Estimates for ideal, clean interfaces

P63/mmc Hf(0001)/Pnnm CrB4(101) stack
functional: ML-predicted r2SCAN+rVV10
work of interfacial separation: 5.19 J m⁻²

Fm-3m ZrC(100)/Pm-3n V3Si(100) stack
functional: ML-predicted r2SCAN+rVV10
work of interfacial separation: 3.41 J m⁻²

Fm-3m Cu(110)/R-3m RbLaSe2(11-20) stack
functional: ML-predicted r2SCAN+rVV10
remark: this method failed a lab check: work of separation
work of interfacial separation: 1.03 J m⁻²

R-3m RbTbSe2(11-20)/P4/nmm BaHfN2(001) stack
functional: ML-predicted r2SCAN+rVV10
work of interfacial separation: 0.66 J m⁻²

I4/mmm Ba2SnO4(001)/R-3m CuCrO2(1-102) stack
functional: ML-predicted r2SCAN+rVV10
work of interfacial separation: 0.93 J m⁻²

Pnnm Pd2B(101)/Pnma CaH2(001) stack
functional: ML-predicted r2SCAN+rVV10
remark: this method failed a lab check: work of separation
work of interfacial separation: 1.38 J m⁻²

Cmc21 Cs2S3(010)/P-43m Cu3VS4(110) stack
functional: ML-predicted r2SCAN+rVV10
work of interfacial separation: 0.6 J m⁻²

I4/mmm WSi2(101)/Pm-3m PdCu3(110) stack
functional: ML-predicted r2SCAN+rVV10
work of interfacial separation: 3.43 J m⁻²

I4/m Ti5Te4(100)/P63/mmc Mg(10-11) stack
functional: ML-predicted r2SCAN+rVV10
work of interfacial separation: 0.6 J m⁻²

Pm-3m SrMg(111)/Pnnm InS(101) stack
functional: ML-predicted r2SCAN+rVV10
remark: this method failed a lab check: work of separation
work of interfacial separation: 1.76 J m⁻²

Cmcm Hf3AlN(001)/Pm-3m NdCd(110) stack
functional: ML-predicted r2SCAN+rVV10
work of interfacial separation: 2.53 J m⁻²

P63/mmc Cd(10-10)/P21/c Sr2B2O5(101) stack
functional: ML-predicted r2SCAN+rVV10
remark: this method failed a lab check: work of separation
work of interfacial separation: 0.59 J m⁻²

Cmcm NbB(010)/P6/mmm TaB2(0001) stack
functional: ML-predicted r2SCAN+rVV10
work of interfacial separation: 5.14 J m⁻²

graphite-type C(0001) covered by Sr(111)
functional: ML-predicted r2SCAN+rVV10
remark: this method failed its lab check
work of separation (WoS): 0.68 J m⁻²

P-3m1 Sc2C(01-11) on R-3 BaSnF6(11-20)
functional: ML-predicted r2SCAN+rVV10
remark: this method failed a lab check: work of separation
work of interfacial separation: 3.48 J m⁻²

Pm-3m Cu3Au(111)/Fd-3m LaRu2(111) stack
functional: ML-predicted r2SCAN+rVV10
work of interfacial separation: 2.63 J m⁻²

P-62m NaO(10-10)/F-43m GaSb(110) stack
functional: ML-predicted r2SCAN+rVV10
work of interfacial separation: 1.19 J m⁻²

Fm-3m Co2MnSn(111)/P-3m1 PtSe2(0001) stack
functional: ML-predicted r2SCAN+rVV10
work of interfacial separation: 2.01 J m⁻²

I41/amd YSi2(103)/Pmc21 ScAlN2(010) [wurtzite (10-10)] stack
functional: ML-predicted r2SCAN+rVV10
remark: this method failed a lab check: work of separation
work of interfacial separation: 1.63 J m⁻²

P4/mmm FePt(001)/F-43m GaAs(110) stack
functional: ML-predicted r2SCAN+rVV10
remark: this method failed a lab check: work of separation
work of interfacial separation: 2.87 J m⁻²

I4/mcm V5Si3(100)/Fm-3m NbN(100) stack
functional: ML-predicted r2SCAN+rVV10
work of interfacial separation: 3.13 J m⁻²

P63/mmc Er(10-10)/P4/nmm WO3(001) stack
functional: ML-predicted r2SCAN+rVV10
remark: this method failed a lab check: work of separation
work of interfacial separation: 4.23 J m⁻²

Cmcm ZrSi2(010)/P-3m1 Hf2N2S(01-11) stack
functional: ML-predicted r2SCAN+rVV10
remark: this method failed a lab check: work of separation
work of interfacial separation: 2.35 J m⁻²

Fd-3m Lu2Ti2O7(100)/P63mc CdS(11-20) stack
functional: ML-predicted r2SCAN+rVV10
work of interfacial separation: 0.76 J m⁻²